Crystal; Case; Functional; Remark; Result
body-centered cubic Mo; isolated Bi solute atom; ML-r2SCAN meta-GGA; -; impurity solution energy relative to its pure element 2.3 eV
Y2C (0001) on MgF2 (100); -; ML-r2SCAN+rVV10; this method failed a lab check; work of separation (WoS) 1.1 J/m2